Mn$_{3}$O$_{12}$P$_{3}$Sr (Imma, orthorhombic); ML-r²SCAN+U; ΔE to next VB (same spin) 0.004 eV